{"formula": "ZnP4N2H14Cl4", "sg": "#14", "xc": "ML-r2SCAN+D4", "E_f [eV per atom]": -0.5}
{"formula": "Ca4TiSn5O16", "sg": "#8", "xc": "ML-r2SCANh", "E_f [eV per atom]": -2.5}
{"formula": "Ni3In2S2 shandite", "xc": "ML-r2SCAN+rVV10", "E_f [eV per atom]": -0.5}
{"formula": "NaSbSe2", "sg": "I41/amd", "xc": "ML-r2SCAN+rVV10", "E_f [eV per atom]": -0.7}
{"formula": "Al8Zn7HgSb8Te8", "sg": "#2", "xc": "ML-DFT-r2SCAN", "E_f [eV per atom]": -0.3}
{"formula": "BaMgAl11", "sg": "#12", "xc": "ML-r2SCAN+rVV10", "E_f [eV per atom]": -0.1}
{"formula": "Ca3In9AgBiIr", "sg": "#216", "xc": "ML-DFT-r2SCAN", "E_f [eV per atom]": -0.3}
{"formula": "SrY2Sc2PdS6", "sg": "#164", "xc": "ML-DFT-r2SCAN", "E_f [eV per atom]": -2.1}
{"formula": "HfBe3Zn2Au5", "sg": "#8", "xc": "ML-DFT-r2SCAN", "E_f [eV per atom]": -0.3}
{"formula": "Nb4PdGe3", "sg": "#140", "xc": "ML-DFT-r2SCAN", "E_f [eV per atom]": -0.5}
{"formula": "ScMgCo4B4", "sg": "#65", "xc": "ML-DFT-r2SCAN", "E_f [eV per atom]": -0.4}
{"formula": "Ga3Al", "sg": "#123", "xc": "ML-DFT-r2SCAN", "E_f [eV per atom]": 0.1}
{"formula": "V6Mo5Au", "sg": "#92", "xc": "ML-DFT-r2SCAN", "E_f [eV per atom]": -0.1}
{"formula": "Zr3TcPd2", "sg": "#115", "xc": "ML-DFT-r2SCAN", "E_f [eV per atom]": -0.6}
{"formula": "K3RbNaI5", "sg": "#71", "xc": "ML-r2SCAN+rVV10", "E_f [eV per atom]": -1.6}
{"formula": "Sm2Mg3GeRh18", "sg": "P2/c", "xc": "ML-DFT-r2SCAN", "E_f [eV per atom]": -0.4}
{"formula": "GaPO3", "sg": "P21/c", "xc": "ML-r2SCAN+U", "E_f [eV per atom]": -1.9}
{"formula": "LaYIr4", "sg": "#216", "xc": "ML-DFT-PBEsol", "E_f [eV per atom]": -0.7}
{"formula": "Sr2Pd2Al", "sg": "#129", "xc": "ML-DFT-r2SCAN", "E_f [eV per atom]": -0.6}
{"formula": "CdZn7B7PbSi16", "sg": "#5", "xc": "ML-DFT-r2SCAN", "E_f [eV per atom]": 0.1}
{"formula": "Ca5Ga6O14", "sg": "#9", "xc": "ML-DFT-r2SCAN", "E_f [eV per atom]": -2.6}
{"formula": "Hf3MgIn4Ag2S10", "sg": "I-4", "xc": "ML-DFT-r2SCAN", "E_f [eV per atom]": -1.0}
{"formula": "Ca6OsO8", "sg": "#36", "xc": "ML-DFT-r2SCAN", "E_f [eV per atom]": -2.8}
{"formula": "RbYTa2O7", "sg": "#123", "xc": "ML-DFT-HSE06", "E_f [eV per atom]": -3.1}